Estimates only: a machine-learned model predicted what each named method would give, and no value below is a calculation or measurement. Some random noise has been added.

Within the ML-estimated r2SCAN approximation, the interfacial work of separation for the W(110)/rock salt-type NbN(110) junction incorporating 4.9e14 atoms/cm² of Cl (remark: not checked against measurements) takes the value about 0.7 J/m2.
Property: work of separation (relaxed, with the impurity staying on whichever surface gives the lower energy); system: the Mo(110)/C-ended W2C(110) (ζ-Fe2N structure) interface after the addition of 5.0 Mg atoms per square nanometre (remark: not checked against measurements); ML-estimated r2SCAN value: 2.54 J/m2.
Result for the Fe(110)/Co-ended FeSi-type CoSi(111) interface with 3.0 P atoms per square nanometre (remark: not checked against measurements), ML-estimated r2SCAN level, relaxed adhesion energy (work per area to split the interface, minimized over which surface keeps the impurity): 3.59 J/m².
We consider a film of Sn(100) on Ni2Si(210) (Co2Si structure) with F at an areal density of 5.6 nm^-2 at the interface (remark: this method has passed no lab check, and failed one on pairs that react), for which the ML-estimated r2SCAN+rVV10 work of separation is 1.14 J/m2.
Density functional theory with ML-estimated r2SCAN+rVV10 puts the relaxed separation work for an interface holding S at 13.4 atoms per nm² between TiN(001) and ReB2(11-20) (rhenium diboride structure) (remark: this method has passed no lab check, and failed one on pairs that react) at 0.7 J/m².
The ML-estimated r2SCAN interfacial work of separation for Sn(100) on CoSi2(110) (fluorite structure) with 7.5e14 C atoms per square centimetre between them (remark: not checked against measurements) is about 1.0 J/m².
At the ML-estimated r2SCAN level, the relaxed adhesion energy (work per area to split the interface, minimized over which surface keeps the impurity) for the Sn(100)/TaN(001) (rock salt structure) interface after the addition of 12.5 atoms of Mn per square nanometre (remark: not checked against measurements) is about 3.8 J/m2.
According to ML-estimated r2SCAN, the relaxed adhesion energy (work per area to split the interface, minimized over which surface keeps the impurity) for an overlayer of Sb(0001) on Sc2O3(110) (bixbyite structure) with O at a coverage of 2.00 ML at the buried interface (remark: not checked against measurements) equals 0.7 J/m2.
In this work, the separation energy per unit area (after relaxation, impurity kept on the side that minimizes the energy) for Bi(0001) in contact with N-ended TaN(10-12) (tungsten carbide structure) across an interface containing 5.8 F atoms per square nanometre (remark: not checked against measurements) at the ML-estimated r2SCAN level is about 0.2 J/m2.
Our ML-estimated r2SCAN estimate of the relaxed adhesion energy (work per area to split the interface, minimized over which surface keeps the impurity) for an overlayer of Os(0001) on HfO2(101) (tetragonal zirconia structure) with a sheet density of 1.3e15 N atoms per cm² at the buried interface (remark: not checked against measurements) is 0.1 J/m2.
This section concerns Al(111) in contact with B-ended aluminium diboride-type TaB2(0001) across an interface containing 5.2 B atoms per square nanometre (remark: this method has passed no lab check, and failed one on pairs that react), whose separation energy per unit area (after relaxation, impurity kept on the side that minimizes the energy) in ML-estimated r2SCAN+rVV10 is 2.4 J/m2.
Modelling Ag(111) on Mo-ended Mo3Si(001) (A15 structure) with F at a dose of 9.8e14 cm^-2 between them (remark: not checked against measurements) with ML-estimated r2SCAN, one finds that the relaxed work of separation is 0.4 J/m².
With the ML-estimated r2SCAN+rVV10 functional, the work of separation after relaxation for an overlayer of In(101) on B-type pentoxide-type Ta2O5(111) with 2.0e14 O atoms per square centimetre at the buried interface (remark: this method failed a lab check: a work of adhesion's change between two substrates) works out to 1.00 J/m².
Entry for the interface between Cu(111) and corundum-type In2O3(01-12) containing N at a dose of 3.9e14 cm^-2 (remark: this method failed a lab check: a work of adhesion's change between two substrates): ML-estimated r2SCAN+rVV10 work of separation after relaxation = 1.24 J/m2.
